Estimates from a network trained on simulations for real and hypothetical materials (not simulated directly).

the ZnF2(110)–Sn(100) interface was studied in ML-r²SCAN+rVV10 with HSE06 band edges, where its n-type Schottky barrier height equals 0.92 eV.
Within ML-r²SCAN+rVV10 with HSE06 band edges, the corundum-type Al2O3(0001)–Cu3Au(111) interface is found to have an n-type Schottky barrier height of 5.33 eV.
Within ML-r²SCAN+rVV10 with HSE06 band edges, the La-terminated La2SiO5(010)–CuPd(110) interface is found to have an n-type Schottky barrier height of 2.89 eV.
Within ML-r²SCAN+rVV10 with HSE06 band edges, Tl(0001) on ZnAl2O4(001) (spinel structure) is found to have an n-type Schottky barrier height of 2.06 eV.
the TiO2-terminated BaTiO3(001)–Ce(111) interface was studied in ML-r²SCAN+rVV10 with HSE06 band edges, where its n-type Schottky barrier height equals -0.15 eV.
Within ML-r²SCAN+rVV10 with HSE06 band edges, the LaPO4(010)–CuAu(101) interface is found to have an n-type Schottky barrier height of 3.97 eV.
the PbF2(110)–Pt(111) interface was studied in ML-r²SCAN+rVV10 with HSE06 band edges, where its n-type Schottky barrier height equals 3.34 eV.
the SrF2(110)–TiN(001) interface was studied in ML-r²SCAN+rVV10 with HSE06 band edges, where its n-type Schottky barrier height equals 2.10 eV.
the PbWO4(101)–La(001) interface was studied in ML-r²SCAN+rVV10 with HSE06 band edges, where its n-type Schottky barrier height equals 0.92 eV.
Within ML-r²SCAN+rVV10 with HSE06 band edges, the CaF2(110)–Ni(111) interface is found to have an n-type Schottky barrier height of 4.37 eV.
the BaO(001)–Ag(001) interface was studied in ML-r²SCAN+rVV10 with HSE06 band edges, where its n-type Schottky barrier height equals 1.80 eV.
Within ML-r²SCAN+rVV10 with HSE06 band edges, the AlPO4(10−12)–Ru(0001) interface is found to have an n-type Schottky barrier height of 2.88 eV.
Within ML-r²SCAN+rVV10 with HSE06 band edges, the Li2SiO3(100)–V(110) interface is found to have an n-type Schottky barrier height of 1.98 eV.
Within ML-r²SCAN+rVV10 with HSE06 band edges, the NaF(001)–Os(0001) interface is found to have an n-type Schottky barrier height of 4.84 eV.
the corundum-type Al2O3(01−12)–AgMg(110) interface was studied in ML-r²SCAN+rVV10 with HSE06 band edges, where its n-type Schottky barrier height equals 3.39 eV.
Within ML-r²SCAN+rVV10 with HSE06 band edges, Cu(111) on MgGa2O4(001) (spinel structure) is found to have an n-type Schottky barrier height of 1.66 eV.